Learned estimates of DFT results for materials that may not exist (not first-principles results)

Compound	Method	Valence offset (film less substrate) [eV]
F-43m NbFeSb(100) on Fd-3m Si(110), fit 2	ML-r²SCAN+rVV10 with HSE06 band edges	-0.36
cubic sodium fluoride (100)/orthorhombic zinc orthostannate (101) [spinel (111)] interface	ML-r²SCAN+rVV10 with HSE06 band edges	-2.87